Compound; Symmetry; Theory; Bandgap pressure coefficient α_P [meV/GPa]
PtMgTi₂O₆; No. 15; ML-r2SCAN; 1
ZnIn₂SnAs₄; No. 121; ML-r²SCAN+rVV10; 78
AgGa₂O₃(OH); No. 31; ML-r2SCAN; 21
AlV₃O₆; No. 5; ML-r²SCAN+U; -8
KRhO2; C2; ML-r2SCAN; 16
Sr₅B₂C₇; No. 2; ML-r2SCAN; 1
RbK2YF6; P21/c; ML-r2SCAN; 121
Zn2SnBi8S16; C2; ML-r2SCAN; -34